Values estimated by a neural network for known or invented materials.

crystal & functional & shortest interatomic distance across the interface [Å] \\
\hline
film of cubic MgS (100) on trigonal CaMg2Bi2 (0001) & ML-r2SCAN+rVV10 & 2.58 \\